Estimates, from a fitted model

# ML-estimated highest optical phonon frequency [cm-1]; ML-estimated Young's modulus [GPa]
Ba6KBi4BrO15, 665 66
Ibam KCuSe5, 266 25.2
Fd-3m CoSc2O4, 669 196
Cs2MoCl4O2, 918 13.9
LiBa4(CN2)3, 1817 54
HSn0.9Pd0.1O3, 2021 147
boron selenide (P21/c), 921 27.9
MnH6Pb2O6, 3385 45.1
Si0.7Zn0.3, 436 128
VRuBi, 225 112
CS, 1486 6.7
Al0.96In0.04As, 378 102
AgBi(AsSe3)2, 254 39.0
NiAgC2, 1338 138
Ca2Ni2Sb2O, 450 90
K2CuCl4, 324 20.2